Machine-learning estimates, not calculations

Q: What does ML-estimated HSE06 hybrid DFT give for interstitial Li next to interstitial Ni in monoclinic HfO2 in P21/c?
A: The binding energy (positive if they attract) (Li_i(+1) + Ni_i(+3) → Li_i–Ni_i(+4)) is -0.56 eV.

Task: estimate the ML-HSE06 hybrid DFT result for Re_Si–Be_i in α-quartz SiO2 in P3221, no. 154.
Answer: binding energy (positive if they attract) (Re_Si(0) + Be_i(0) → Re_Si–Be_i(0)) 1.23 eV

Task: estimate the surrogate r2SCAN meta-GGA result for interstitial lutetium diffusion in hexagonal BN (triply positive).
Answer: migration barrier 0.79 eV

Q: What does ML-estimated HSE06 hybrid DFT give for a vacancy of S next to interstitial Cu in 2H-MoS2 in P63/mmc?
A: The binding energy (positive if they attract) (between neutral defects) is 1.84 eV.

Task: estimate the estimated HSE06 hybrid DFT result for Be_Si–Mn_i in 3C-SiC.
Answer: binding energy (positive if they attract) (Be_Si(-1) + Mn_i(+1) → Be_Si–Mn_i(0)) 3.17 eV

Task: estimate the ML-predicted HSE06 hybrid DFT result for F on O's site next to S on O's site in θ-Al2O3 in C2/m.
Answer: binding energy (positive if they attract) (F_O(-1) + S_O(0) → F_O–S_O(-1)) 0.78 eV

Q: What does ML-predicted HSE06 hybrid DFT give for Se_Si–Co_i in diamond cubic Si?
A: The binding energy (positive if they attract) (Se_Si(0) + Co_i(0) → Se_Si–Co_i(0)) is 0.63 eV.

Task: estimate the surrogate HSE06 hybrid DFT result for Fe_Ga–Nb_Ga in monoclinic Ga2O3.
Answer: binding energy (positive if they attract) (Fe_Ga(-1) + Nb_Ga(0) → Fe_Ga–Nb_Ga(-1)) 0.16 eV

Task: estimate the ML-r2SCAN meta-GGA result for V_C-mediated Se_C diffusion in diamond-cubic C (doubly negative).
Answer: migration barrier 8.85 eV

Task: estimate the surrogate HSE06 hybrid DFT result for Ca_Ti–V_O in anatase TiO2 (remark: shallow levels aren't counted).
Answer: transition level above valence band (+2/0) 1.06 eV

Task: estimate the surrogate HSE06 hybrid DFT result for Ga_Al–Cr_i in rhombohedral LaAlO3 in R-3c, no. 167 (remark: shallow levels aren't counted).
Answer: transition level above valence band (+4/+3) 0.67 eV

Task: estimate the ML-predicted HSE06 hybrid DFT result for Cl_F–V_Ca in CaF2 in Fm-3m, no. 225.
Answer: binding energy (positive if they attract) (Cl_F(+1) + v_Ca(0) → Cl_F–v_Ca(+1)) 3.69 eV